Surrogate-model predictions for real and hypothetical materials (not simulated directly):

Calculations on melt-quenched amorphous Hf0.58Al0.24Y0.18O0.716N0.716 with ML-r2SCAN with HSE06's shift (remark: a learned potential made the glass; this method failed a lab check) yield an estimated Eg (Tauc) of 3.43 eV.
Calculations on B1 Na2 Pu1 S5 in Cmcm, No. 63 with ML-HSE06 yield an ε∞ of 5.09.
With ML-r²SCAN, we obtain for As8 Ca4 Fe7 Mn1 in P6/mmm, No. 191 a bulk modulus B of 69 GPa.
Calculations on a tellurium vacancy (VTe) in Cd1 Cu2 Ge1 S1 Te3 in Cm, No. 8 with ML-DD-RSH-CAM (remark: further charges may be stable) yield a (0/−1) acceptor level above the valence band of 0.81 eV.
With ML-r²SCAN, we obtain for Mo in Al at 700 K a free energy change per solute atom on segregation from the bulk to grain boundaries of -0.34 eV.
With ML-r²SCAN, we obtain for CsAg7S4 in P-1 a conduction-band effective mass of 0.242 mₑ.
With ML-r2SCAN+rVV10, we obtain for C16H7CuN9 in P-1 a conduction-band effective mass of 23.2 mₑ.
With ML-r2SCAN+rVV10 with HSE06 band edges, we obtain for the ZrSiSe/1L-WSi2N4 contact (remark: this method failed a lab check) an n-SBH of 1.98 eV.
With ML-r²SCAN, we obtain for the (001) surface of NdRh2Ir2 in I4/mmm a surface energy of 1.94 J/m².
Calculations on cubic CoSi2(111) with a cubic LaNi2(100) overlayer with ML-r2SCAN+rVV10 (remark: this method failed a lab check) yield a work of separation of 3.22 J/m².
With ML-r²SCAN, we obtain for Th3GeSi4 in Amm2 a shear modulus G of 53 GPa.
Calculations on the Co3Ti/HfSiO4 interface with ML-r²SCAN (remark: a learned potential made the glass; this method failed a lab check) yield an effective work function of 4.26 eV.
With ML-r²SCAN, we obtain for Ba2 Bi2 O5 in P21/c, No. 14 a conduction-band effective mass of 0.62 mₑ.
Calculations on Sc4MgHfOs4 in P4/m with ML-r²SCAN yield a shear modulus G of 69 GPa.
Calculations on the (112) surface of Pb2CeZrO6 in P4bm with ML-r²SCAN yield a surface energy of 0.83 J/m².
Calculations on the (201) surface of Ge5Al3 in Pbam with ML-r²SCAN yield a work function of 4.52 eV.